The numbers that follow are not calculations or measurements: all are machine-learned estimates of what the specified method would give. Some random noise has been added.

ML-HSE06 puts the cumulative binding energy for a vacancy decorated with one Zn and two B on adjacent substitutional sites in Si (remark: all defects neutral) at 2.98 eV.
Evaluating the total binding energy (fully separated minus clustered, neutral charge states throughout) for a vacancy decorated with one Bi and one C on adjacent substitutional sites in silicon with ML-HSE06 gives 2.6 eV.
Checked the ML-HSE06 pairwise binding energy for the first-neighbour pair formed by a single Na interstitial and Y on the Si sublattice in Si (remark: all defects neutral) and got 2.0 eV.
With the ML-HSE06 functional, the neutral-pair binding energy (positive when the pair is more stable than its separate neutral parts) for the Na_i defect in the first coordination shell of Ag on a host lattice site in silicon works out to about 1.7 eV.
The binding energy (neutral pair relative to its separate neutral parts, positive if bound) obtained with ML-HSE06 for the nearest-neighbour pair of a single La atom replacing Ge and one Zn atom in place of a host Ge atom in Ge (Fd-3m) is 1.4 eV.
ML-HSE06 | the Ni-on-Ge substitution paired with one Cu atom in an interstitial position at nearest-neighbour distance in SiGe (F-43m) (remark: all defects neutral) | pair binding energy | 1.8 eV
Method: ML-HSE06; property: binding energy (cost of moving the two defects far apart, all species neutral); structure: a single Zn atom replacing Ge and Mn at an interstitial site on neighbouring sites in germanium; value: about 1.8 eV.
Within ML-HSE06, the interstitial trapping energy for the defect in Si made by adding a single Hf interstitial to a vacancy with one Se on neighbouring lattice sites (remark: all defects neutral) comes to 3.09 eV.
For a monovacancy with two Ge and one S substituted in its first shell in silicon (remark: all defects neutral), we find the ML-HSE06 cumulative binding energy to be about 3.94 eV.
For a complex of Mn substituting for Si and the Pt-on-Ge substitution at nearest-neighbour separation in SiGe, ordered as zinc blende (the real alloy is random), ML-HSE06 gives the pair stabilization energy (energy saved by combining two neutral defects into a neutral complex) as 0.8 eV.
With exchange and correlation described by ML-HSE06, the neutral-pair binding energy for La substituting for Ge as a nearest neighbour of vanadium at an interstitial site in SiGe, ordered as zinc blende (the real alloy is random) is about 1.9 eV.
For a defect pair in SiGe, ordered as zinc blende (the real alloy is random) with Ga substituting for Ge next to an extra Al atom between lattice sites, the neutral-state binding energy expected from ML-HSE06 is 1.8 eV.
